Surrogate-model predictions (not first-principles results):

Compound; Space group; System; Functional; Remark; (+/0) defect level above the top of the valence band [eV]
Ba2PbTiO6; Pmc21; interstitial Ti; ML-HSE06; further charges may be stable; 2.13
titanium cobalt antimonide; F-43m, No. 216; H interstitial; ML-r2SCAN with HSE06 band edges; further charges may be stable; 1.38